Estimates for ideal, clean interfaces

Task: estimate the surrogate r2SCAN+rVV10 result for a rhombohedral Ti8C5(01-12)/orthorhombic CuSe2(101) stack.
Answer: work of separation W_sep 3.62 J m⁻²

Q: What does surrogate r2SCAN+rVV10 give for a rhombohedral PtCoO2(01-12)/cubic Na(110) stack?
A: The work of separation W_sep is 1.59 J m⁻².

Task: estimate the surrogate r2SCAN+rVV10 result for F-43m ZnTe(110) on R-3m RbNdSe2(0001).
Answer: work of separation W_sep 0.19 J m⁻²

Task: estimate the surrogate r2SCAN+rVV10 result for a hexagonal Ho(0001)/trigonal SrZn2P2(0001) stack (remark: this method failed a lab check: work of separation).
Answer: work of separation W_sep 2.27 J m⁻²

Q: What does surrogate r2SCAN+rVV10 give for a cubic RuAl(111)/hexagonal Sr(0001) stack?
A: The work of separation W_sep is 2.96 J m⁻².

Q: What does surrogate r2SCAN+rVV10 give for Fm-3m La(100) on Pm-3m YZn(111)?
A: The work of separation W_sep is 2.03 J m⁻².

Q: What does surrogate r2SCAN+rVV10 give for Sn(100) on a Ti-terminated TiB2(0001) substrate (remark: this method has passed no lab check, and failed one on pairs that react)?
A: The work of separation W_sep is 3.61 J m⁻².

Task: estimate the surrogate r2SCAN+rVV10 result for a cubic Li(110)/hexagonal ScTe(10-13) stack.
Answer: work of separation W_sep 1.07 J m⁻²

Q: What does surrogate r2SCAN+rVV10 give for a hexagonal Co(10-11)/rhombohedral NaHoS2(0001) stack (remark: this method failed a lab check: work of separation)?
A: The work of separation W_sep is 0.44 J m⁻².

Q: What does surrogate r2SCAN+rVV10 give for a hexagonal Lu(0001)/cubic NaBr(100) stack (remark: this method failed a lab check: work of separation)?
A: The work of separation W_sep is 0.55 J m⁻².

Task: estimate the surrogate r2SCAN+rVV10 result for a cubic Rh2P(111)/cubic Fe(100) stack.
Answer: work of separation W_sep 3.18 J m⁻²

Task: estimate the surrogate r2SCAN+rVV10 result for a cubic NaF(100)/cubic LiF(100) stack.
Answer: work of separation W_sep 0.29 J m⁻²

Task: estimate the surrogate r2SCAN+rVV10 result for Ru(0001) on a KTaO3(110) substrate (remark: this method failed a lab check: a work of adhesion's change between two substrates).
Answer: work of separation W_sep 1.12 J m⁻²

Task: estimate the surrogate r2SCAN+rVV10 result for a cubic ZrRu(110)/tetragonal Pt2Si(101) stack.
Answer: work of separation W_sep 3.53 J m⁻²

Task: estimate the surrogate r2SCAN+rVV10 result for I-42m V3S(110) on Im-3m Mo(100).
Answer: work of separation W_sep 5.35 J m⁻²

Task: estimate the surrogate r2SCAN+rVV10 result for a cubic TiW(100) [bcc (100)]/orthorhombic K2S3(010) stack (remark: this method failed a lab check: work of separation).
Answer: work of separation W_sep 3.55 J m⁻²

Q: What does surrogate r2SCAN+rVV10 give for P63/mmc Nd(0001) on Pm-3m HoRh(111)?
A: The work of separation W_sep is 2.88 J m⁻².

Q: What does surrogate r2SCAN+rVV10 give for Pmmn Ag3Sn(001) on P63/mmc MoSe2(0001) (remark: this method failed a lab check: work of separation)?
A: The work of separation W_sep is 0.5 J m⁻².

Task: estimate the surrogate r2SCAN+rVV10 result for a TaN(10-10) (P-6m2)/cubic Li2Te(110) stack (remark: this method failed a lab check: work of separation).
Answer: work of separation W_sep 0.45 J m⁻²

Task: estimate the surrogate r2SCAN+rVV10 result for Pm-3m ScPd3(100) on F-43m GaAs(100) (remark: this method failed a lab check: work of separation).
Answer: work of separation W_sep 2.82 J m⁻²

Task: estimate the surrogate r2SCAN+rVV10 result for a cubic AuZn(111)/orthorhombic InS(010) stack (remark: this method failed a lab check: work of separation).
Answer: work of separation W_sep 1.14 J m⁻²

Q: What does surrogate r2SCAN+rVV10 give for a cubic Fe(100)/orthorhombic Y3Ge5(010) stack?
A: The work of separation W_sep is 3.1 J m⁻².

Task: estimate the surrogate r2SCAN+rVV10 result for Ir(001) on a V-terminated V3Si(111) substrate (remark: this method has passed no lab check, and failed one on pairs that react).
Answer: work of separation W_sep 6.09 J m⁻²

Q: What does surrogate r2SCAN+rVV10 give for an orthorhombic YGe(010)/cubic V3Sb(110) stack?
A: The work of separation W_sep is 3.44 J m⁻².